glassy Zn–Ge–Te (21 at.% Zn, 22 at.% Ge and 57 at.% Te) was studied in ML-r2SCAN+rVV10 (remark: a learned potential made the glass), where its modulus of elasticity in tension equals 27.8 GPa.